These calculated values have been blurred a little, so none is exact

1. Ga2O3 (C2/m), H(i)^+1, β-phase: approximate r2SCAN migration barrier (along [0 1 0]) 0.55 eV
2. MgO (Fm-3m), F_O-V_O pair in charge state +3, rock-salt: approximate r2SCAN (remark: The guest and the vacancy have formal charges of one sign, so they may repel, and be kept together only by the definition) long-range migration barrier (in all three dimensions) 1.35 eV
3. zinc-blende ZnS, interstitial Be atom in the +2 charge state: approximate r2SCAN migration enthalpy (in all three dimensions) 0.92 eV
4. SiC (P63mc), Au interstitial, q = -1, 4H: approximate r2SCAN diffusion barrier (within the (0 0 1) plane) 1.28 eV
5. SnO2 (P42/mnm), Co_i^+3, rutile: approximate r2SCAN (remark: At the highest saddle the closed shell isn't the lowest electronic state; If the spin changes on the way, to 2 unpaired electrons, the barrier in r2SCAN could be as low as 1.11 eV; If the spin changes on the way, to 2 unpaired electrons, the barrier in HSE06 could be as low as 0.92 eV; If the spin changes on the way, to 4 unpaired electrons, the barrier in r2SCAN in the smaller cell could be as low as 1.18 eV) migration energy (along [0 0 1]) 2.81 eV
6. W (Im-3m), vacancy-mediated Ta_W (V_W partner), bcc: approximate r2SCAN long-range migration barrier (in all three dimensions) 1.68 eV
7. trigonal lanthanum oxide La₂O₃ (P-3m1, #164), vanadium hopping between interstitial positions, hexagonal, 2+ charge state, unpaired electrons: 3: approximate DFT (r2SCAN) (remark: The lowest form's or the saddle's largest moves, in the smaller cell and then in HSE06, add up to over 0.8 Å, so HSE06's value is less sure) migration barrier within the (0 0 1) plane 1.97 eV
8. NiSi2, Mg on the Ni site paired with a Ni vacancy, fluorite-type: approximate r2SCAN (remark: In r2SCAN the search met a form with two or more host atoms on other elements' sites, 2.6 eV under the path's top; The r2SCAN search in 96 sites also met a path whose top is at only about 3.5 eV) long-range migration barrier (in all three dimensions) 3.95 eV